Surrogate-model predictions for possibly hypothetical materials (not calculations):

- In0.125Ga0.875As0.8125Sb0.1875–AlGaAs (56.25% Al) heterointerface on a (001) In0.6875Al0.3125P substrate: ML-HSE06 with spin–orbit coupling (remark: this method failed a lab check) electron barrier from the first layer into the second 0.52 eV